Machine-learning estimates, not calculations

* beta-Si3N4, Ge–P complex (GeSi–PN): estimated HSE (remark: shallow levels aren't counted) triple donor level (3+/2+) above E_v 0.08 eV
* alpha-Al2O3, C–Cu complex (C_{O}–Cu_{i}): ML-HSE (remark: shallow levels aren't counted) transition level (3+/+) above E_v 2.27 eV
* ferroelectric orthorhombic HfO2, In–N complex (InHf–NO): ML-HSE (remark: shallow levels aren't counted) transition level (4+/3+) above E_v 1.22 eV
* ordered Hf0.5Zr0.5O2 in Pc, As–H complex (As_{Zr}–H_{i}), an ordered alloy: estimated HSE (remark: shallow levels aren't counted) transition level (2+/0) above E_v 3.19 eV
* AlN, As–Ca complex (AsN–CaAl): estimated HSE (remark: shallow levels aren't counted) acceptor ionization energy (0/−) 2.34 eV
* argutite (GeO2), W–F complex (W_{Ge}–F_{i}): estimated HSE (remark: shallow levels aren't counted) acceptor ionization energy (0/−) 3.62 eV
* zircon-type HfSiO4, N–Re complex (NO–ReHf): surrogate HSE (remark: shallow levels aren't counted) transition level (8+/3+) above E_v 0.25 eV
* monoclinic ZrO2 in P21/c, interstitial Fe next to interstitial Li: surrogate HSE (remark: shallow levels aren't counted) double donor level (2+/+) above E_v 3.42 eV
* tetragonal rutile SnO2, As–Na complex (AsO–NaSn): ML-HSE (remark: shallow levels aren't counted) double donor level (2+/+) above E_v 1.79 eV
* Ge, Ag–S complex (AgGe–SGe): ML-predicted HSE (remark: shallow levels aren't counted) donor level (+/0) above E_v 0.15 eV
* cubic ZnS, O–vacancy complex (OS–VZn): estimated HSE (remark: shallow levels aren't counted) donor level (+/0) above E_v 0.28 eV
* 2H-MoS2 in P6_3/mmc, vacancy–Ni complex (Vac_{Mo}–Ni_{i}): surrogate HSE (remark: shallow levels aren't counted) double acceptor level (−/2−) above E_v 0.79 eV